Estimates for ideal, clean interfaces

the hexagonal NbN(10-10)/orthorhombic Sr2Sn(100) interface was studied in ML-predicted r2SCAN+rVV10 (remark: this method failed a lab check: work of separation), where its work of separation equals 1.26 J/m².